Values estimated by a neural network for materials that may not exist (not first-principles results):

BeInPO4 [Pna2_1], calculated at 300 K by ML-r²SCAN → lattice thermal conductivity without isotope scattering 2.03 W m-1 K-1
CsNdMgTe3 [Cmcm] by ML-r²SCAN+rVV10 → directionally averaged lattice thermal conductivity κl at 300 K for a monoisotopic composition (Peierls–Boltzmann equation, r2SCAN) 0.92 W m-1 K-1
Mg3HgTe4 [I-42m], temperature: 300 by ML-r²SCAN → directionally averaged lattice thermal conductivity κl at 300 K for a monoisotopic composition (Peierls–Boltzmann equation, r2SCAN) 2.23 W m-1 K-1
Cs2Li2SnO4 [P-1], temperature: 300 by ML-r²SCAN → directionally averaged lattice thermal conductivity κl at 300 K for a monoisotopic composition (Peierls–Boltzmann equation, r2SCAN) 0.93 W m-1 K-1
MgZn2Al6O12 [P-3m1] by ML-r²SCAN → directionally averaged lattice thermal conductivity κl at 300 K for a monoisotopic composition (Peierls–Boltzmann equation, r2SCAN) 18.2 W m-1 K-1
BaSrBe2Cu2Te6 [R32] by ML-r²SCAN+rVV10 → directionally averaged lattice thermal conductivity κl at 300 K for a monoisotopic composition (Peierls–Boltzmann equation, r2SCAN) 0.70 W m-1 K-1
C3H3KO3 (potassium pyruvate) [P2_1/c], calculated at 300 K by ML-r²SCAN+rVV10 → lattice thermal conductivity without isotope scattering 1.20 W m-1 K-1
Na6LaSbS6 [P2_13], calculated at 300 K by ML-r²SCAN → lattice thermal conductivity without isotope scattering 0.73 W m-1 K-1
Li2FeCrO4 [P-3m1], calculated at 300 K by ML-r²SCAN+U → lattice thermal conductivity without isotope scattering 12.1 W m-1 K-1
RbV(SO4)2 [P321], calculated at 300 K by ML-r²SCAN+U → lattice thermal conductivity without isotope scattering 1.46 W m-1 K-1
Al4Si3O12 [P-1], temperature: 300 by ML-r²SCAN → directionally averaged lattice thermal conductivity κl at 300 K for a monoisotopic composition (Peierls–Boltzmann equation, r2SCAN) 18.5 W m-1 K-1
Mg2SSe [P3m1], calculated at 300 K by ML-r²SCAN+rVV10 → lattice thermal conductivity without isotope scattering 19.8 W m-1 K-1
KSmHP3O10 [P-1], calculated at 300 K by ML-r²SCAN → lattice thermal conductivity without isotope scattering 1.34 W m-1 K-1
K2LiVO4 [P2_1], calculated at 300 K by ML-r²SCAN → lattice thermal conductivity without isotope scattering 0.81 W m-1 K-1
Mg2Be3NiTe6 [P-1] by ML-r²SCAN+rVV10 → directionally averaged lattice thermal conductivity κl at 300 K for a monoisotopic composition (Peierls–Boltzmann equation, r2SCAN) 6.3 W m-1 K-1
MnCr2O4 (manganese(II) chromite) [I4_1/amd], calculated at 300 K by ML-r²SCAN+U → lattice thermal conductivity without isotope scattering 28.7 W m-1 K-1